These calculated values have been blurred a little, so none is exact

When Ba on Hf's site next to Ta on Hf's site in monoclinic HfO2 is calculated with approximate HSE06, the -2/-3 thermodynamic level (from VBM) is 6.13 eV.